According to ML-r²SCAN, tetragonal BGe2Mg2VZn [I-4m2, #119] has a transverse wave speed cT of 3.4 km s⁻¹.